# Machine-learning estimates for possibly hypothetical materials (not calculations)

* Cd13Ga14Sn7TeS19 in P4/nmm: ML-r²SCANh density 5.15 g/cm³
* Fe3Ge3MnNiYb2 in I4/mmm, no. 139: ML-DFT-r2SCAN density 8.69 g/cm³